Estimates from a network trained on simulations for possibly hypothetical materials:

When SrAgBr2Cl (P2_1/m, #11) is calculated with ML-r2SCAN+rVV10, the conduction-band effective mass is 0.40 m0.
When bilayer PbAs2Te4 is calculated with ML-r2SCAN+rVV10 (remark: this method failed a lab check), the energy per unit area required to separate the layers is 0.342 J m⁻².
We ran ML-r2SCAN+rVV10 with HSE06 band edges on a face-centered cubic Pb(110)/rhombohedral YOF(0001) Schottky contact (remark: this method failed a lab check) and found that its n-type SBH is 2.68 eV.
When amorphous (La2O3)0.81(P2O5)0.19 is calculated with ML-r2SCAN (remark: a learned potential made the glass), the low-frequency dielectric constant is 21.6.
We ran ML-r2SCAN+rVV10 on Cs3Li2PuBr9 (P-3m1, #164) and found that its E_form is -1.86 eV per atom.
When crystalline ScTiC2 on amorphous ZrO2 is calculated with ML-r2SCAN (remark: a learned potential made the glass; this method failed a lab check), the effective work function (EWF) is 3.62 eV.
We ran ML-r2SCAN+rVV10 with HSE06 band edges on the arsenic vacancy (VAs) in CdSiSbAs (Cc, #9) (optimal growth conditions for forming the defect) (remark: further charges may be stable) and found that its formation energy (EF = Eg/2) is 1.81 eV.
We ran ML-r2SCAN on the (0 1 0) surface of InScW2O8 (C2/c, #15) and found that its ionisation energy is 5.79 eV.